Output of a DFT surrogate for real and hypothetical materials (not simulated directly):

Compound  Symmetry  System  Functional  Remark  Ec − ε(+/0) [eV]
LiK2BP2O8  P21/c  point defect O(K)  ML-DFT-HSE06  further charges may be stable  6.2
YBS3  P21/c  point defect S(i)  ML-r²SCAN with HSE06 band edges  further charges may be stable  2.5
Ag4Rb2Se3  C2/m  point defect Ba(Rb)  ML-DFT-HSE06  further charges may be stable  0.0
In4AsP3  P-43m  point defect Te(P)  ML-DFT-HSE06  further charges may be stable  0.0
Zn2Ge2SbP3  C2  point defect Al(Zn)  ML-r²SCAN with HSE06 band edges  further charges may be stable  0.0
Sn2Mg2Sb3P  C2  point defect Bi(Mg)  ML-r²SCAN+rVV10 with HSE06 band edges  further charges may be stable  0.1
C4H6O6  P21  point defect P(C)  ML-r²SCAN+rVV10 with HSE06 band edges  further charges may be stable  2.8
BeZnSi2N4  I-4  Al on Be's site  ML-DFT-HSE06  further charges may be stable  0.0
TiBa3Se5  I4/mcm  point defect Se(i)  ML-DD-RSH-CAM  further charges may be stable  1.8
Ga2Te3  Cc  point defect Sn(Ga)  ML-DD-RSH-CAM  further charges may be stable  0.6
VK3O3S  P21/m  point defect H(i)  ML-DFT-HSE06  further charges may be stable  1.9
Al3InN4  Cm  point defect Sn(In)  ML-r²SCAN with HSE06 band edges  further charges may be stable  0.1
InAgTeSe  Cc  point defect I(Se)  ML-DFT-HSE06  further charges may be stable  0.0
ScSiTe3  P-31m  point defect F(Te)  ML-DFT-HSE06  further charges may be stable  0.1
BaSi4O9  P-6c2  Fe on Si's site  ML-DFT-HSE06  further charges may be stable  5.2
Ca3V2O8  R-3m  Fe on V's site  ML-DD-RSH-CAM  further charges may be stable  4.2
PdSeO3  P21/m  point defect H(i)  ML-DFT-HSE06  further charges may be stable  1.6
BiCa3N  Pm-3m  point defect C(N)  ML-r²SCAN with HSE06 band edges  further charges may be stable  0.9
Na2PtH6  Fm-3m  Mg on Na's site  ML-r²SCAN with HSE06 band edges  further charges may be stable  0.1
HgCu2GeSeS3  Cm  vanadium replacing copper  ML-DFT-HSE06  further charges may be stable  0.0
BGO (Bi4Ge3O12)  -  point defect N(O)  ML-DFT-HSE06  further charges may be stable  4.2
Nd10S19  P42/n  point defect Cl(S)  ML-r²SCAN with HSE06 band edges  further charges may be stable; 4f levels left out  0.0
Yb2PbO4  Fd-3m  point defect Cu(O)  ML-r²SCAN with HSE06 band edges  further charges may be stable  1.3
InCdPSe  R3m  point defect Ga(P)  ML-r²SCAN+rVV10 with HSE06 band edges  further charges may be stable  0.9